Estimates, from a fitted model

<!-- Mn7O8 ML-estimated enthalpy of formation from the elements: -2.02 eV/atom -->

Short answer: ML-estimated formation enthalpy of Ag<sub>3</sub>PbS<sub>4</sub> is -0.16 eV/at..

entry: CsGaH<sub>4</sub> | ML-estimated enthalpy of formation | -0.22 eV/at.

Q: What is the ML-estimated energy of formation of BaHfSe<sub>3</sub>?
A: -1.94 eV/atom.